Neural-network predictions (not first-principles results).

ML-DFT (r2SCAN) gives crystalline Ti3MoC4 on amorphous Al2O3 (remark: a learned potential made the glass) a unrelaxed work of separation of 1.0 J/m². ML-DFT (r2SCAN) gives a crystalline CoZr/ZrO2 gate stack, with 2 interfacial O atoms per nm² (remark: a learned potential made the glass) a unrelaxed work of separation of 4.1 J/m².